GaAs0.375Sb0.625/In0.3125Ga0.6875As0.9375P0.0625 heterojunction on InP(110) by ML-HSE06 + spin-orbit coupling (remark: this method failed a lab check) → electron barrier from the first layer into the second -0.58 eV
CdSe/CdTe heterojunction on CdTe(001) by ML-HSE06 + spin-orbit coupling (remark: this method failed a lab check) → electron barrier from the first layer into the second 0.65 eV
In0.4375Al0.5625As0.8125Sb0.1875/In0.375Al0.625P heterojunction on InP(001) by ML-HSE06 + spin-orbit coupling (remark: this method failed a lab check) → electron barrier from the first layer into the second -0.09 eV
Cd0.9375Mg0.0625S/In0.375Al0.625As heterojunction on Al0.375Ga0.625P(110) by ML-HSE06 + spin-orbit coupling (remark: this method failed a lab check) → electron barrier from the first layer into the second 0.44 eV
AlAs0.4375P0.5625/In0.125Ga0.875As0.625P0.375 heterojunction on In0.625Al0.375As(001) by ML-HSE06 + spin-orbit coupling (remark: this method failed a lab check) → electron barrier from the first layer into the second -0.07 eV
Ge/Hg0.125Zn0.875S0.125Se0.875 heterojunction on CdS(001) by ML-HSE06 + spin-orbit coupling (remark: this method failed a lab check) → electron barrier from the first layer into the second 0.14 eV
In0.6875Al0.3125As/Al0.25Ga0.75As0.375P0.625 heterojunction on GaAs0.3125Sb0.6875(001) by ML-HSE06 + spin-orbit coupling (remark: this method failed a lab check) → electron barrier from the first layer into the second 0.19 eV
InAs/In0.5625Al0.375Ga0.0625As0.75P0.25 heterojunction on GaSb(001) by ML-HSE06 + spin-orbit coupling (remark: this method failed a lab check) → electron barrier from the first layer into the second 0.56 eV
AlAs0.9375P0.0625/InSb heterojunction on AlAs0.8125P0.1875(001) by ML-HSE06 + spin-orbit coupling (remark: this method failed a lab check) → electron barrier from the first layer into the second -0.44 eV
In0.0625Ga0.9375As0.8125Sb0.1875/GaAs on In0.3125Al0.6875P(001) by ML-HSE06 + spin-orbit coupling (remark: this method failed a lab check) → electron barrier from the first layer into the second 0.06 eV
GaSb/In0.875Al0.125P heterojunction on GaSb(110) by ML-HSE06 + spin-orbit coupling (remark: this method failed a lab check) → electron barrier from the first layer into the second -0.57 eV
Cd0.625Mg0.375Te/Hg0.25Mg0.75Te heterojunction on CdTe(001) by ML-HSE06 + spin-orbit coupling (remark: this method failed a lab check) → electron barrier from the first layer into the second -0.09 eV